Surrogate-model predictions

- Mo5Si3(100) on top of Pr(0001): ML-r2SCAN+rVV10 work of separation 3.1 J/m²